Machine-learning estimates, not calculations

When the hexagonal Zr5Ge3(10-10)/tetragonal AgAlSe2(110) interface is calculated with ML-predicted r2SCAN+rVV10 (remark: this method failed a lab check: work of separation), the work of separation is 2.2 J/m².